Calculated results with some random noise added

1. 3C-SiC, mobile interstitial Sb in the +3 charge state: approximate r2SCAN (remark: r2SCAN's barrier changed by -0.59 eV from the smaller supercell to the larger, so it may not be converged in the cell's size; In r2SCAN a form with the displaced host atom further from the guest, or the host further rearranged, lies up to 0.5 eV below the lowest compact form) long-range migration barrier (in all three dimensions) 3.43 eV
2. monoclinic ZrO2, complex of a Ca atom occupying a Zr site and Sc replacing a Zr atom: approximate HSE06 Fermi-level-dependent binding energy at the conduction band's bottom -0.46 eV
3. polar orthorhombic HfO2, Al_Hf-Y_Hf complex: approximate HSE06 thermodynamic charge transition level (0/-2) from the valence band 1.26 eV
4. β-Si3N4, nearest-neighbour pair of the C-on-Si substitution and substitutional C on the N site: approximate HSE06 complex binding energy for total charge +2 0.65 eV
5. α-quartz SiO2, Cu interstitial beside Hf substituting for Si: approximate HSE06 fixed-charge binding energy for Hf_Si(0) + Cu_i(+1) → Hf_Si–Cu_i(+1) 0.05 eV
6. c-In2O3, F on O's site next to interstitial F: approximate HSE06 (remark: F_i can rearrange into a lower defect) binding energy (positive if they attract) (between neutral defects) 2.57 eV
7. ZnTe, interstitially diffusing Mo in charge state 0, zinc-blende: approximate r2SCAN (remark: The search reached its limit of time before it had tried every likely hop, so a lower path is likelier than usual; At the highest saddle the closed shell isn't the lowest electronic state; If the spin changes on the way, to 4 unpaired electrons, the barrier in r2SCAN could be as low as 0.58 eV; If the spin changes on the way, to 4 unpaired electrons, the barrier in HSE06 could be as low as 0.59 eV; If the spin changes on the way, to 2 unpaired electrons, the barrier in r2SCAN in the smaller cell could be as low as 1.16 eV) migration enthalpy (in all three dimensions) 2.32 eV
8. wurtzite ZnO [P63mc], complex of Al on the Zn site and a Mg_Zn substitution: approximate HSE06 defect-pair binding energy for Al_Zn(+1) + Mg_Zn(0) → Al_Zn–Mg_Zn(+1) -0.04 eV
9. HfZrO4 [Pc], tungsten substituting for hafnium beside a Ga_Hf substitution, an ordered alloy: approximate HSE06 (remark: a level of Ga_Hf–W_Hf may be missing) binding energy (attraction positive) for Ga_Hf(-1) + W_Hf(-1) → Ga_Hf–W_Hf(-2) -0.01 eV
10. zinc-blende ZnSe [F-43m], nearest-neighbour pair of Li occupying one Zn site and the V_Se defect: approximate HSE06 +1/-1 transition level relative to the CBM (downward) 0.48 eV
11. 2H-WSe2, substitutional N on the Se site adjacent to P at a site normally held by Se: approximate HSE06 (remark: N_Se–P_Se(-2) has its parts in two layers) ε(-1/-2) − E_V 0.34 eV
12. wurtzite GaN, C_Ga-C_Ga complex: approximate HSE06 Fermi-level-dependent binding energy at the valence band's top 0.81 eV
13. zinc-blende AlAs [F-43m], As vacancy: approximate HSE06 +3/+1 charge-state transition energy above the VBM 0.41 eV
14. tetragonal SrTiO3 [I4/mcm], Na replacing a Sr atom paired with a Nb atom occupying a Ti site: approximate HSE06 (remark: sensitive to the host's soft mode; the perfect host can distort, which the reference lacks) binding energy for E_F pinned at the conduction band's bottom -0.27 eV
15. garnet Y3Al5O12, Pd_i, q = +2: approximate r2SCAN kinetic barrier to long-range diffusion (in all three dimensions) 0.91 eV
16. Sc2O3 [Ia-3], Li on interstitial sites carrying total charge +1, bixbyite: approximate r2SCAN migration barrier (in all three dimensions) 0.65 eV